# Estimates from a network trained on simulations for real and hypothetical materials

With ML-DFT-HSE06, we obtain for a-Ge0.4S0.28As0.21Te0.11 (remark: a learned potential made the glass) a predicted band gap excluding tail states of 1.66 eV.

With ML-DFT-HSE06, we obtain for amorphous Al87Si13 oxide (remark: a learned potential made the glass) a predicted electronic band gap taking tail states into account of 5.33 eV.

With ML-DFT-r2SCAN, we obtain for a-Si0.79Mg0.13Ta0.08O1.91 (remark: a learned potential made the glass) a predicted electronic band gap taking tail states into account of 4.02 eV.

Calculations on a-Se0.71Y0.29 with ML-DFT-HSE06 (remark: a learned potential made the glass) yield a predicted band gap excluding tail states of 2.41 eV.

Calculations on a-S0.74Sb0.15Ge0.11 with ML-DFT-HSE06 (remark: a learned potential made the glass) yield a predicted band gap excluding tail states of 2.50 eV.

Calculations on amorphous silicon strontium aluminum oxynitride (Sr/(Si+Sr+Al) = 0.3, Al/(Si+Sr+Al) = 0.15, N/(N+O) = 0.37) with ML-DFT-r2SCAN (remark: a learned potential made the glass) yield a predicted electronic band gap taking tail states into account of 3.22 eV.

With ML-DFT-r2SCAN, we obtain for amorphous tantalum strontium silicon oxynitride (Sr/(Ta+Sr+Si) = 0.31, Si/(Ta+Sr+Si) = 0.28, N/(N+O) = 0.32) (remark: a learned potential made the glass) a predicted electronic band gap taking tail states into account of 2.82 eV.

Calculations on a-As0.48Te0.31S0.16Se0.05 with ML-DFT-HSE06 (remark: a learned potential made the glass) yield a predicted band gap excluding tail states of 1.66 eV.

Calculations on a-Si0.67Y0.33O1.83 with ML-DFT-HSE06 (remark: a learned potential made the glass) yield a predicted electronic band gap taking tail states into account of 5.83 eV.

With ML-DFT-HSE06, we obtain for amorphous silicon aluminum yttrium oxynitride (Al/(Si+Al+Y) = 0.3, Y/(Si+Al+Y) = 0.26, N/(N+O) = 0.29) (remark: a learned potential made the glass) a predicted electronic band gap taking tail states into account of 4.45 eV.

With ML-DFT-r2SCAN, we obtain for a-Mg0.49La0.3Si0.21O1.36 (remark: a learned potential made the glass) a predicted electronic band gap taking tail states into account of 4.08 eV.

Calculations on amorphous As78Al22 oxide with ML-DFT-HSE06 (remark: a learned potential made the glass) yield a predicted electronic band gap taking tail states into account of 4.59 eV.

Calculations on amorphous Sb14Se74S12 with ML-r2SCAN+D3 (remark: a learned potential made the glass) yield a predicted band gap excluding tail states of 1.28 eV.

With ML-DFT-r2SCAN, we obtain for a-Te0.72Sc0.28O1.86 (remark: a learned potential made the glass) a predicted electronic band gap taking tail states into account of 2.58 eV.

With ML-r2SCAN+D3, we obtain for amorphous Ge28As11Ta8Se53 (remark: a learned potential made the glass) a predicted band gap excluding tail states of 1.55 eV.

Calculations on a-Ge0.55Se0.25Te0.13Sb0.07 with ML-DFT-HSE06 (remark: a learned potential made the glass) yield a predicted band gap excluding tail states of 1.43 eV.

Calculations on a-S0.42Sb0.31Ge0.27 with ML-r2SCAN+D3 (remark: a learned potential made the glass) yield a predicted band gap excluding tail states of 1.34 eV.

Calculations on a-Se0.32Sb0.29As0.2S0.19 with ML-DFT-HSE06 (remark: a learned potential made the glass) yield a predicted band gap excluding tail states of 1.96 eV.

With ML-r2SCAN+D3, we obtain for a-S0.55Se0.27Sb0.18 (remark: a learned potential made the glass) a predicted band gap excluding tail states of 1.36 eV.

With ML-DFT-HSE06, we obtain for a-Ti0.43Si0.27La0.19Y0.11O1.85 (remark: a learned potential made the glass) a predicted electronic band gap taking tail states into account of 4.56 eV.

Calculations on amorphous Sb23As8S69 with ML-DFT-HSE06 (remark: a learned potential made the glass) yield a predicted band gap excluding tail states of 2.11 eV.

With ML-DFT-HSE06, we obtain for a-Si0.57La0.24Al0.19O1.78 (remark: a learned potential made the glass) a predicted electronic band gap taking tail states into account of 5.72 eV.

Calculations on a-Si0.83Sr0.11Y0.06O1.86 with ML-DFT-HSE06 (remark: a learned potential made the glass) yield a predicted electronic band gap taking tail states into account of 5.68 eV.

Calculations on a-Si0.41Ta0.32La0.27O2.02 with ML-DFT-r2SCAN (remark: a learned potential made the glass) yield a predicted electronic band gap taking tail states into account of 4.08 eV.